Estimates, from a fitted model

# ML-estimated lattice constant a [Å]; ML-estimated point of fusion [K]
hexagonal Pd3H3AuO3F3 (P63/m, no. 176) 7.38 795
Ce15.7Ta0.54V0.06Co67.8Cu15.9 (P6/mmm) 5.227 1361
tetragonal Ce0.97Nd0.03Cu2.2Si2 (cerium neodymium copper silicide) (I4/mmm, no. 139) 4.182 1644
hexagonal Sr3DyRu2O9 (strontium dysprosium ruthenium oxide) (P63/mmc, no. 194) 5.757 1889
tetragonal SrTb2GeO5 (P4/mbm, no. 127) 7.60 1940
tetragonal CoO2Ge2 (I4/mmm, no. 139) 5.212 1136
Eu5Si3 (I4/mcm) 8.49 1475
trigonal RbNb3Se2S12 (P-3m1, no. 164) 8.79 957
TaWN (P4/nmm) 3.075 2634
cubic Nb3Y2Se5 (niobium yttrium selenide) (I-43m, no. 217) 7.25 1836
tetragonal Ca0.4Na0.6Fe2As2 (calcium sodium iron arsenide) (I4/mmm, no. 139) 3.801 1348
cubic Fe0.87Co0.13As2O4 (Fd-3m, no. 227) 9.85 946
cubic NdAl3Cd2S8 (neodymium aluminum cadmium sulfide) (Pn-3m, no. 224) 9.71 1422
tetragonal Ba2CuAg2(SeO)2 (I4/mmm, no. 139) 4.264 1378
hexagonal CeAgPt intermetallic (P-62m, no. 189) 6.256 1551
trigonal CuCeC2O6F (P-3c1, no. 165) 6.87 1229
hexagonal Ir0.24Os0.76 intermetallic (P63/mmc, no. 194) 3.064 3014
rhombohedral TmGa3B4O12 (R32, no. 155) 8.71 1539
trigonal KRbSO4 (P31c, no. 159) 5.925 1021
rhombohedral CoPbF6 (cobalt lead fluoride) (R-3, no. 148) 5.265 855
hexagonal HoB2Fe3 (P6/mmm, no. 191) 5.112 1948
trigonal Ca3ZnSb2O9 (P-3m1, no. 164) 5.774 1903
tetragonal CrCoPd2 intermetallic (P4/mmm, no. 123) 3.355 1568
Fe3Si0.1P0.9 (I-4) 9.49 1371
tetragonal SrIrGe3 (strontium iridium germanide) (I4mm, no. 107) 4.436 1388
cubic Cs3Ta2NbO9 (cesium tantalum niobium oxide) (Pm-3m, no. 221) 4.474 1687
rhombohedral Cr2S2.75Se0.25 (R-3, no. 148) 8.00 1537
hexagonal Pd3Ir intermetallic (P63/mmc, no. 194) 3.522 1784
Ba3LaNiReWO12 (R-3m) 5.821 1744
tetragonal KEu2H3O (I4/mmm, no. 139) 4.343 1067
rhombohedral Y2N17 (yttrium nitride) (R-3m, no. 166) 8.81 718
tetragonal Sr2Mg2CuAs2O2 (I4/mmm, no. 139) 4.196 1642